At the ML-hybrid DFT (HSE06) level, the (010) surface of Sr3Sm7Hf7Cu4O29 in Pnma (from the bulk band edges) (remark: 4f levels left out) shows an electron affinity of 1.50 eV.
At the ML-DFT (r2SCAN) level, Au2PtMg4 in R-3m shows a daylight through a 10 nm film of 24.8 %.
At the ML-DFT (PBEsol) level, Mn8Nd4GeSi3C4 in Pm (remark: 4f moments left out) shows a magnetisation of 0.039 T.
At the ML-DFT (r2SCAN) level, AgCuAs2O6 in P63 shows a distance to the next valence band of its spin of 0.005 eV.